A fitted model's guesses for materials that may not exist:

| compound | symmetry | functional | result |
|---|---|---|---|
| Hf5TiP5 | Cm | ML-r²SCAN, from the Fermi surface | mean plasma frequency 2.81 eV |
| Mg2Ir3PtGe4 | P-4m2 | ML-r2SCAN | plasma frequency 3.93 eV |
| Au2AgLa2 | R-3m | ML-r2SCAN | plasma frequency 3.90 eV |
| BaPd2Bi2 | I4/mmm | ML-r2SCAN | plasma frequency 4.40 eV |
| Ba12Mg3Zn7Ir2Au2 | P1 | ML-r2SCAN | plasma frequency 1.63 eV |
| SnPt2La5 | I4/mcm | ML-r2SCAN | plasma frequency 2.07 eV |
| Hf9MgC4N6 | R-3m | ML-r2SCAN | plasma frequency 5.01 eV |
| Sn5CoU | P4/mmm | ML-r2SCAN | plasma frequency 3.11 eV |
| CoMoVTi | F-43m | ML-r2SCAN | plasma frequency 3.44 eV |
| AgCu2Ti9La6 | Cm | ML-r2SCAN | plasma frequency 1.63 eV |
| MoTa4HfAs6 | P3m1 | ML-r2SCAN | plasma frequency 2.26 eV |
| IrRhZr2 | Cmcm | ML-r2SCAN | plasma frequency 3.78 eV |
| Sc8Ru2Ga | Imm2 | ML-r2SCAN | plasma frequency 1.60 eV |
| CsNi5P | P4/mmm | ML-r2SCAN | plasma frequency 2.74 eV |
| Pd5SrSi3 | Cmcm | ML-r2SCAN | plasma frequency 3.27 eV |
| Au11BiIn4Ca6 | Cmcm | ML-r2SCAN | plasma frequency 3.49 eV |
| WPdVMg | F-43m | ML-r2SCAN | plasma frequency 3.59 eV |
| CaYSi4Rh4 | Cm | ML-r2SCAN | plasma energy in r2SCAN 3.65 eV |
| VPd | P21/m | ML-r2SCAN | plasma frequency 2.77 eV |
| CaPtZnSi2 | I-4m2 | ML-r2SCAN | plasma frequency 5.24 eV |
| Mn2AsO6 | P42/mnm | ML-r²SCAN+U | plasma frequency 1.39 eV |
| In5Rh3La2 | P63/mcm | ML-r2SCAN | plasma frequency 2.77 eV |
| MnMoN | P4/nmm | ML-r²SCAN, from the Fermi surface | mean plasma frequency 3.83 eV |
| SnPtCa2 | P21/m | ML-r2SCAN | plasma frequency 2.59 eV |